compound & symmetry & theory & resistivity–mean free path product (ρλ) [×10⁻¹⁶ Ω m²] \\
\hline
Sc$_{4}$ZrGa$_{5}$ intermetallic & P4/mmm & ML-DFT (r2SCAN) & 15.8 \\
TaTi$_{2}$Fe$_{2}$Si$_{3}$Pd & Fm$\bar{3}$m & ML-DFT (r2SCAN) & 28.6 \\
Ba$_{4}$In$_{3}$ intermetallic & I$\bar{4}$3d & ML-DFT (r2SCAN) & 46.7 \\
Ca$_{7}$YAgPd$_{7}$ intermetallic & P6$_{3}$/mmc & ML-r2SCAN+rVV10 & 26.7 \\